# Values estimated by a neural network for real and hypothetical materials (not calculations)

When Ca2IrO4 (space group #139) is calculated with ML-r²SCAN+U, the current spin polarisation P is -78 %. When Ru3BTe2 (space group #139) is calculated with ML-r²SCAN, the current spin polarisation P is 9 %. We ran ML-r²SCAN on Co3Ga (space group #194) and found that its current spin polarisation P is 73 %. When V7Ru (space group #229) is calculated with ML-r²SCAN, the current spin polarisation P is 0 %. We ran ML-r²SCAN on AlMoPt4 (space group #216) and found that its current spin polarisation P is 11 %. When G-phase Ti6Co7Al16 is calculated with ML-r²SCAN, the current spin polarisation P is 1 %. When MgCr2Al10 (space group #63) is calculated with ML-r²SCAN, the current spin polarisation P is 0 %. When La6Cu2ON (space group #225) is calculated with ML-r²SCAN, the current spin polarisation P is -11 %. When Pa6UC12 (space group #148) is calculated with ML-r²SCAN, the current spin polarisation P is -13 %. We ran ML-r²SCAN on Sr6FeIn2 (space group #189) and found that its current spin polarisation P is -2 %. We ran ML-r²SCAN on HfBi3Fe8 (space group P3m1) and found that its current spin polarisation P is 43 %. When CeAlPd (space group P-62m) is calculated with ML-r²SCAN, the current spin polarisation P is -38 %.